# Properties predicted by machine learning for possibly hypothetical materials

Task: estimate the ML-r²SCAN result for a dilute Ag solute in Rh (Fm-3m).
Answer: enthalpy of dissolution of the solute from its elemental form 1.13 eV

Task: estimate the ML-HSE result for a (001)-oriented FeBaO4 surface (C2/c) (from the bulk band edges).
Answer: ionization energy 6.71 eV

Q: What does ML-r²SCAN+rVV10 give for P4/mcc NbTe4(110) on P63/mmc Cr2AlC(10-10) (remark: this method failed a lab check)?
A: The interface separation energy is 0.99 J m-2.

Q: What does ML-optB86b-vdW give for Zr3Fe4SiP5 (R-3m)?
A: The formation energy from the elements is -0.96 eV/atom.